Formula & Symmetry & System & Functional & Remark & Result \\
\hline
BiAlO3 & R3c & at 300 K & ML-DFT-r2SCAN & - & k$_L$ (no isotope scattering) 5.1 W/m-K \\
Nb2MoCN2 & Amm2 & (010) surface & ML-DFT-r2SCAN & - & work function 4.26 eV \\
Ga$_8$Sb$_6$AsP & P1 & point defect $\mathrm{P_{Ga}}$ & ML-DFT-HSE06 & further charges may be stable & (+/0) thermodynamic transition level above the valence band edge 0.50 eV \\
orthorhombic Cs4DyScCl10 & Ima2 & - & ML-r²SCAN+rVV10 & - & effective mass (holes) 5.7 m0 \\